crystal, symmetry, functional, predicted E_g [eV]
Na-Pt-Ag compound Na₃Pt₄Ag₄, "I4̄3m, cubic", ML-DFT-r2SCAN, 0.0